ML-r²SCAN gives LaHS (space group P6₃/mmc, #194) a hole eff. mass of 0.85 m₀.
ML-r2SCAN+rVV10 gives Cs₂TlInAs₂ (cesium thallium indium arsenide) (space group Ibam, #72) a hole eff. mass of 0.63 m₀.
ML-r2SCAN+U+rVV10 predicts that NiCo₂SeO₅F₂ (space group Fmm2, #42) has a hole eff. mass of 8.2 m₀.
ML-r2SCAN+rVV10 gives NbHSeS (space group R3m) a hole eff. mass of 0.89 m₀.
ML-r²SCAN gives BaCa2Zr2O7 (space group Imm2) a hole eff. mass of 2.56 m₀.
ML-r2SCAN+rVV10 predicts that SiAs4Se8 (space group P-1) has a hole eff. mass of 1.29 m₀.
ML-r2SCAN+U predicts that CdCo₂O₄ (cadmium cobalt oxide) (space group Pmmn, #59) has a hole eff. mass of 3.7 m₀.
ML-r2SCAN+rVV10, without spin-orbit coupling, averaged at 300 K predicts that CaSn₂S₅ (calcium tin sulfide) (space group Pnma, #62) has a ⟨m_h*⟩ of 1.61 m₀.
ML-r2SCAN+rVV10 gives C₇H₄TaNO₅ (space group P2₁/c, #14) a hole eff. mass of 5.4 m₀.
ML-r2SCAN+rVV10 gives Dy₇C₂I₉Br₃O (space group P-1, #2) a hole eff. mass of 10.3 m₀.
ML-r2SCAN+rVV10 gives C₇H₁₀INO₄S (space group P-1, #2) a hole eff. mass of 6.8 m₀.
ML-r²SCAN predicts that Mg₂Sn₃S₈ (magnesium tin sulfide) (space group C2/m, #12) has a hole eff. mass of 1.32 m₀.
ML-r2SCAN+U predicts that Na₂FeMoO₄ (sodium iron molybdenum oxide) (space group P2/m, #10) has a hole eff. mass of 3.08 m₀.
ML-r2SCAN+rVV10 gives LaLiSnSe3 (space group P21/m) a hole eff. mass of 0.91 m₀.
ML-r²SCAN predicts that In₄CdAs₄S (space group Cm, #8) has a hole eff. mass of 0.44 m₀.
ML-r²SCAN gives CsYC₂O₆ (space group C2/c, #15) a hole eff. mass of 4.4 m₀.
ML-r2SCAN+U predicts that Ca₆YMnB₆O₁₈ (space group P-1, #2) has a hole eff. mass of 16.6 m₀.
ML-r2SCAN+U gives CaMo₂O₄ (calcium molybdenum oxide) (space group Cm, #8) a hole eff. mass of 6.2 m₀.
ML-r²SCAN gives AgNbF₆ (silver niobium fluoride) (space group P-31c, #163) a hole eff. mass of 12.7 m₀.
ML-r²SCAN gives Li₄HgPt₇O₁₆ (lithium mercury platinum oxide) (space group I4₁/a, #88) a hole eff. mass of 3.5 m₀.
ML-r2SCAN+rVV10 predicts that In₂MgTe₂S₂ (space group C2, #5) has a hole eff. mass of 0.66 m₀.
ML-r2SCAN+rVV10 predicts that C₁₇H₁₅ClO₄ (space group P1, #1) has a hole eff. mass of 10.7 m₀.
ML-r²SCAN predicts that InIrSi₃P₄ (space group P1, #1) has a hole eff. mass of 0.55 m₀.
ML-r2SCAN+rVV10 gives PtC₂N₂H₈Cl₂ (space group P-1, #2) a hole eff. mass of 3.7 m₀.
ML-r2SCAN+rVV10 gives Ba₃AlP₃ (barium aluminum phosphide) (space group P2₁/c, #14) a hole eff. mass of 1.90 m₀.
ML-r2SCAN, averaged at 300 K, over all directions predicts that BaCdSe₂ (barium cadmium selenide) (space group Pnma, #62) has a ⟨m_h*⟩ of 0.89 m₀.
ML-r²SCAN predicts that AlScY₂S₆ (aluminum scandium yttrium sulfide) (space group P2₁, #4) has a hole eff. mass of 0.93 m₀.
ML-r²SCAN gives Li₈HfO₆ (lithium hafnium oxide) (space group R-3, #148) a hole eff. mass of 2.53 m₀.
ML-r²SCAN predicts that Li₆LaAs₃ (lithium lanthanum arsenide) (space group R3m, #160) has a hole eff. mass of 0.55 m₀.
ML-r2SCAN+rVV10 predicts that Li₂CaF₄ (lithium calcium fluoride) (space group I422, #97) has a hole eff. mass of 5.8 m₀.
ML-r²SCAN predicts that Sn₂BeBa₂Ge₁₄N₂₂ (space group Pc, #7) has a hole eff. mass of 2.92 m₀.
ML-r2SCAN+rVV10 predicts that K4RbNa3Sn2Se8 (space group Cc) has a hole eff. mass of 4.3 m₀.